Rough figures, taken from calculations and perturbed at random

BN (F-43m), Br_i diffusion, zinc-blende, +1 charge state by approximate HSE06 => migration energy (Em) for three-dimensional transport 5.51 eV
hafnon (HfSiO4), v_Hf by approximate HSE06 => ε(0/2-) − Ev 1.48 eV
zincblende Si0.5Ge0.5 (F-43m), P_Si–B_Si center, modeled as an ordered alloy by approximate HSE06 (remark: B_Si–P_Si(0) can rearrange into a lower defect; B_Si(-1) can rearrange into a lower defect; P_Si(+1) can rearrange into a lower defect) => Eb (positive = bound) for (B_Si–P_Si)^× from B_Si′ + P_Si^• 0.39 eV
alpha-Al2O3 (R-3c), Cl on O's site next to Ge on Al's site by approximate HSE06 => Eb (positive = bound) for (Cl_O–Ge_Al)′ from Cl_O^• + Ge_Al′′ 2.27 eV
wurtzite GaN (P63mc), C on N's site next to Si on Ga's site by approximate HSE06 => Eb (positive = bound) for (C_N–Si_Ga)^• from C_N^× + Si_Ga^• 0.34 eV
ordered Hf0.5Zr0.5O2 (Pc), v_Zr–W_Hf center, modeled as an ordered alloy by approximate HSE06 (remark: some electrons of W_Hf–v_Zr(-8) may be the host's own; W_Hf–v_Zr(-8) may not be converged; the host may rearrange around W_Hf–v_Zr(-8); some electrons of W_Hf(-6) may be the host's own; W_Hf(-6) may not be converged; the host may rearrange around W_Hf(-6); v_Zr can rearrange into a lower defect; a level of W_Hf–v_Zr may be missing) => Eb (positive = bound) for EF at the CBM -2.05 eV
monoclinic ZrO2 (P21/c), vacancy of O next to a vacancy of O by approximate HSE06 => Eb (positive = bound) for (v_O–v_O)′ from v_O′ + v_O^× 0.17 eV
ordered In0.5Ga0.5As (P-4m2), Hf_i diffusion, ordered zinc-blende, +2 charge state by approximate HSE06 => migration barrier in the (0 0 1) plane 1.37 eV
rhombohedral LaAlO3 (R-3c), Ca on La's site next to a vacancy of O by approximate HSE06 => Eb (positive = bound) for (Ca_La–v_O)^× from Ca_La′ + v_O^• 0.16 eV
hexagonal La2O3, Sr_La–F_O center by approximate HSE06 => Eb (positive = bound) for (F_O–Sr_La)^× from F_O^• + Sr_La′ -0.09 eV
ZrSiO4 (I41/amd), Be_i diffusion, zircon-type, +2 charge state by approximate r2SCAN => energy barrier for migration along [0 0 1] 0.24 eV
ferroelectric orthorhombic HfO2, Ti_Hf–Al_Hf center by approximate HSE06 => Eb (positive = bound) for (Al_Hf–Ti_Hf)′ from Al_Hf′ + Ti_Hf^× 0.07 eV
CdTe (F-43m), B_i diffusion, zinc-blende, +1 charge state by approximate HSE06 => migration energy (Em) for three-dimensional transport 0.65 eV
diamond cubic Si (Fd-3m), As on Si's site next to a vacancy of Si by approximate HSE06 => Eb (positive = bound) for (As_Si–v_Si)^× from As_Si^• + v_Si′ 1.44 eV
cubic Sc2O3, Zr_Sc–N_O center by approximate HSE06 => ε(2+/1+) − Ev 1.54 eV
MgO (Fm-3m), B_i diffusion, rock-salt, +3 charge state by approximate r2SCAN => migration energy (Em) for three-dimensional transport 2.34 eV
GaP (F-43m), N_i diffusion, zinc-blende, -1 charge state by approximate HSE06 => migration energy (Em) for three-dimensional transport 2.07 eV
InGaZnO4 (P2/m), W on In's site next to a vacancy of Ga, an ordered alloy by approximate HSE06 (remark: W_In–v_Ga(0) can rearrange into a lower defect; W_In–v_Ga can rearrange into a lower defect; the host may rearrange around v_Ga(0); v_Ga can rearrange into a lower defect) => Eb (positive = bound) for neutral pair from neutral constituents 5.85 eV
cubic Y2O3, Hf_Y–F_O center by approximate HSE06 => acceptor ionization energy (0/1-) 5.21 eV
SrTiO3 (I4/mcm), Ge_i diffusion, tetragonal, +4 charge state by approximate HSE06 => migration energy (Em) for three-dimensional transport 0.94 eV
rutile SnO2, F_O–Al_Sn center by approximate HSE06 => Eb (positive = bound) for neutral pair from neutral constituents 2.49 eV
wurtzite ZnO, v_Zn–F_O center by approximate HSE06 => ε(1+/0) − Ev 1 eV
C (Fd-3m), B on C's site next to interstitial H by approximate HSE06 => Ec − ε(1-/2-) 0.18 eV
3C-SiC (F-43m), N on C's site next to N on C's site by approximate HSE06 => Eb (positive = bound) for neutral pair from neutral constituents -0.5 eV